Compound, Symmetry, Functional, Plasma frequency [eV]
Na3Fe3CoSbPt8, "Cmmm, No. 65", ML-r2SCAN, 3.43
Ca4NiSb3O12, P-4, ML-r2SCAN+U, 1.21